CrONH [Pnma], (010) surface by ML-r2SCAN+rVV10 → VBM depth below vacuum 3.75 eV
KZnPdTaO6 [P-1], (1-10) surface by ML-r2SCAN+rVV10 → VBM depth below vacuum 5.33 eV
monoclinic KRbTe<sub>3</sub>Zr(001) surface [#12] by ML-r2SCAN+rVV10 → VBM depth below vacuum 3.49 eV
GdHAs2O7 [Pmmm], (212) surface by ML-r2SCAN+rVV10 → VBM depth below vacuum 7.53 eV
cubic CaF<sub>2</sub>(100) surface [#221] by ML-r2SCAN → VBM depth below vacuum 8.37 eV
rhombohedral La<sub>2</sub>MgTe<sub>4</sub>(0001) surface [#166] by ML-r2SCAN → VBM depth below vacuum 6.25 eV
AcSnSe3 [P21/c], (011) surface by ML-r2SCAN+rVV10 → VBM depth below vacuum 5.11 eV
MgCuP₂O₇ (010) [P2₁/c] by ML-r2SCAN → VBM depth below vacuum 6.90 eV